Task: estimate the ML-r2SCAN result for orthorhombic Nb₂BSn [Cmcm].
Answer: elastic modulus c33 274 GPa

Q: What does ML-r2SCAN give for Sc3In3TiS8 [R-3m]?
A: The elastic modulus c33 is 66 GPa.

Q: What does ML-r2SCAN give for Sr2ScPt4Ga3 [P-4m2]?
A: The elastic modulus c33 is 134 GPa.

Q: What does ML-r2SCAN give for hexagonal CaV₂B₆ [P6/mmm]?
A: The elastic modulus c33 is 382 GPa.

Q: What does ML-r2SCAN give for hexagonal Zr₂Zn₂InAl [P6̄m2]?
A: The elastic modulus c33 is 169 GPa.

Task: estimate the ML-r2SCAN result for rhombohedral SrPdSi₂ [R3̄m].
Answer: elastic modulus c33 125 GPa

Task: estimate the ML-r2SCAN result for tetragonal Fe₈O₇ [I4̄m2].
Answer: elastic modulus c33 201 GPa

Q: What does ML-r2SCAN give for tetragonal TiNi₄ZnAl₂ [P4/mmm]?
A: The elastic modulus c33 is 221 GPa.

Q: What does ML-r2SCAN give for tetragonal Sr₂ScRh₄Ge₃ [P4̄m2]?
A: The elastic modulus c33 is 161 GPa.

Q: What does ML-r2SCAN give for trigonal SrGa₂H₂ [P3̄m1]?
A: The elastic modulus c33 is 88 GPa.

Task: estimate the ML-r2SCAN result for rhombohedral V₃GaSnMo₃ [R3m].
Answer: elastic modulus c33 334 GPa

Task: estimate the ML-r2SCAN result for rhombohedral Cd₂AlNbO₆ [R3].
Answer: elastic modulus c33 248 GPa

Q: What does ML-r2SCAN give for La5Ga4Si5Pt3 [I4/mcm]?
A: The elastic modulus c33 is 162 GPa.

Q: What does ML-r²SCAN+rVV10 give for tetragonal Sr₈BiAs₅ [I4̄]?
A: The elastic modulus c33 is 81 GPa.

Task: estimate the ML-r²SCAN+rVV10 result for Ca3SnTe4 [Cmmm].
Answer: elastic modulus c33 75 GPa

Task: estimate the ML-r2SCAN result for tetragonal La₂₁Mn₈In₇N₈ [I4/mmm].
Answer: elastic modulus c33 114 GPa

Q: What does ML-r2SCAN give for tetragonal Sr₂CaSc₁₂Zn₂₄ [I4/m]?
A: The elastic modulus c33 is 131 GPa.

Q: What does ML-r2SCAN give for monoclinic La₈ScMg₂ [C2/m]?
A: The elastic modulus c33 is 48 GPa.

Q: What does ML-r2SCAN give for orthorhombic Er₃O₃Mg₈ [Immm]?
A: The elastic modulus c33 is 119 GPa.

Q: What does ML-r²SCAN+U give for monoclinic La₂MnHfO₆ [P2₁/c]?
A: The elastic modulus c33 is 235 GPa.

Task: estimate the ML-r2SCAN result for tetragonal Sc₂PtGa₂ [P4/mbm].
Answer: elastic modulus c33 160 GPa

Q: What does ML-r2SCAN give for Mg2Ge5N8 [Cc]?
A: The elastic modulus c33 is 295 GPa.

Q: What does ML-r²SCAN+rVV10 give for In8Te5S15 [Cc]?
A: The elastic modulus c33 is 52 GPa.

Task: estimate the ML-r²SCAN+rVV10 and r²SCAN result for tetragonal RaZn₅SiTe₈ [I4̄2m].
Answer: elastic modulus c33 60 GPa

Task: estimate the ML-r2SCAN result for trigonal TmGa(PO₄)₂ [P3̄].
Answer: elastic modulus c33 157 GPa

Q: What does ML-r2SCAN give for tetragonal MnPt₂Cu [P4/mmm]?
A: The elastic modulus c33 is 248 GPa.

Q: What does ML-r2SCAN give for tetragonal La₂Ag₃InAl₄ [P4̄m2]?
A: The elastic modulus c33 is 119 GPa.

Q: What does ML-r2SCAN give for tetragonal SrY₂PdO₅ [P4/mbm]?
A: The elastic modulus c33 is 288 GPa.

Task: estimate the ML-r2SCAN result for orthorhombic Na₂Te₂O₇ [Imma].
Answer: elastic modulus c33 220 GPa

Q: What does ML-r²SCAN+rVV10 give for CaBeTe2 [Amm2]?
A: The elastic modulus c33 is 50 GPa.

Task: estimate the ML-r2SCAN result for hexagonal Ti₆ScGa₂ [P6̄2m].
Answer: elastic modulus c33 151 GPa

Task: estimate the ML-r2SCAN result for orthorhombic ordered Hf₀.₅Zr₀.₅Ru [Cmcm].
Answer: elastic modulus c33 343 GPa